Machine-learning estimates, not calculations

ML-r²SCAN+rVV10 gives Pm-3m YZn(111) on Pm-3m BaMoO3(111) a work of separation of 2.92 J/m².
ML-r²SCAN+rVV10 predicts that a film of NbP(101) [I4_1md] on Mo(100) [Im-3m] has a work of separation of 4.73 J/m².
ML-r²SCAN+rVV10 predicts that a film of ZrTe(10-10) [P-6m2] on Ti2O3(11-20) [R-3c] has a work of separation of 0.42 J/m².
ML-r²SCAN+rVV10 gives Pm-3m LaZn(110) on P4/mmm PdHg(101) a work of separation of 2.19 J/m².
ML-r²SCAN+rVV10 predicts that P42/nmc HgI2(001) on Cmce Ba5Sb4(201) has a work of separation of 1.13 J/m².
ML-r²SCAN+rVV10 gives R-3m Ba3Nb2O8(0001) on R-3m B6As(01-12) a work of separation of 0.38 J/m².
ML-r²SCAN+rVV10 gives a film of AlB2(10-11) [P6/mmm] on NbB(111) [Cmcm] a work of separation of 3.79 J/m².
ML-r²SCAN+rVV10 gives a film of HfRu(110) [Pm-3m] on Sr2TiO4(001) [I4/mmm] (remark: this method failed a lab check: work of separation) a work of separation of 1.22 J/m².
ML-r²SCAN+rVV10 predicts that a film of HfSi2(001) [Cmcm] on La(111) [Fm-3m] has a work of separation of 2.75 J/m².
ML-r²SCAN+rVV10 predicts that Ce(111)/NiGe(210) (remark: this method has passed no lab check, and failed one on pairs that react) has a work of separation of 3.03 J/m².
ML-r²SCAN+rVV10 gives a film of PrHg(100) [Pm-3m] on YSi2(10-10) [P6/mmm] a work of separation of 2.37 J/m².
ML-r²SCAN+rVV10 gives Fm-3m HgPo(100) on Fm-3m Pt(100) a work of separation of 2.89 J/m².